However they are worded, all statements below give machine-learned estimates of the named method's results, not calculations or measurements. Some random noise has been added.

Density functional theory with ML-r2SCAN puts the interface segregation energy (referenced to the dopant inside the semiconductor, negative if the best interface site attracts it) for a single Cu interstitial in the interfacial region of Re (hcp)/SiGe(001) (remark: an idealized interface) at -1.4 eV.
The pair dissociation energy (energy needed to split the neutral pair into isolated neutral defects) for an interstitial Ta atom directly beside Al occupying one Hf site in HfZrO4 (Pc), according to ML-HSE06, is 5.8 eV.
We report the ML-r2SCAN separation energy per unit area (after relaxation, impurity kept on the side that minimizes the energy) for the In(101)/Ti-ended Ti5Si3(0001) (Mn5Si3 structure) interface with 12.5 atoms/nm² of Mg (remark: not checked against measurements) as 1.3 J/m2.
Note that the ML-r2SCAN relaxed separation work for CuPd(110) on HfO2(101) (tetragonal zirconia structure) with Cl at a dose of 1.0e15 cm^-2 between them (remark: not checked against measurements) is 0.3 J/m².
For a system consisting of C substituting for Si where Zr5Pb3 (relaxed from COD 1522609) meets Si(001) (remark: an idealized interface), the ML-r2SCAN best-site segregation energy (interface minus semiconductor interior) is -0.4 eV.
[ML-HSE06] The neutral complex binding energy for the Au interstitial adjacent to one B atom in an interstitial position in SiGe is about 1.70 eV.
Result for substitutional In at the boundary between Si(110) and a film of Pt (remark: an idealized interface), ML-r2SCAN level, segregation energy (energy change on moving the dopant from inside the semiconductor to its most stable interface site): -2.31 eV.
